# Surrogate-model predictions

Na2ReN3 (Cmc21) by ML-r²SCAN (remark: without LO-TO splitting) => highest zone-center phonon 1060 cm⁻¹
Ca2Zn5Cd2Se9 (Pa-3) by ML-HSE (remark: without LO-TO splitting) => highest zone-center phonon 259 cm⁻¹
Y5Bi5W3O24 (Cmcm) by ML-r²SCAN (remark: without LO-TO splitting) => highest zone-center phonon 896 cm⁻¹
ordered Ge0.3125Si0.6875 (P4/nmm) by ML-r²SCAN (remark: without LO-TO splitting) => highest zone-center phonon 498 cm⁻¹
LiYSrWO6 (P21) by ML-r²SCAN (remark: without LO-TO splitting) => highest zone-center phonon 845 cm⁻¹
HfW8O26 (P-1) by ML-r²SCAN (remark: without LO-TO splitting) => highest zone-center phonon 1080 cm⁻¹
Cs2RuS4 (P1) by ML-r²SCAN (remark: without LO-TO splitting) => highest zone-center phonon 489 cm⁻¹
Ra2Cu(BO3)2 (C2/c) by ML-r²SCAN (remark: without LO-TO splitting) => highest zone-center phonon 1300 cm⁻¹
In7As5Te3 (P21212) by ML-r2SCAN+rVV10 (remark: without LO-TO splitting) => highest zone-center phonon 233 cm⁻¹
LuB3O6 (P63/mmc) by ML-HSE (remark: without LO-TO splitting) => highest zone-center phonon 1528 cm⁻¹
In2TiV2WO12 (P3) by ML-r2SCANh (remark: without LO-TO splitting) => highest zone-center phonon 813 cm⁻¹
Na2Ru(SO4)2·2H2O (P-1) by ML-r2SCAN+U (remark: without LO-TO splitting) => highest zone-center phonon 3548 cm⁻¹